1. Y-Zn-Ga-Al compound Y2Zn3Ga4Al [P-4m2, no. 115]: ML-r2SCAN transverse sound velocity 2.8 km s⁻¹
2. Sr2RhPtAl4 [Amm2]: ML-r2SCAN transverse sound velocity 2.6 km s⁻¹